Within ML-RPBE, the (100) surface of ZnGe2S4 [Fd-3m] is found to have a RPBE ΔE_ads(*H) of 0.02 eV.
Within ML-RPBE, the (02-21) surface of La5Al6Ga6Au6 [R-3m] is found to have a RPBE ΔE_ads(*N) of -1.08 eV.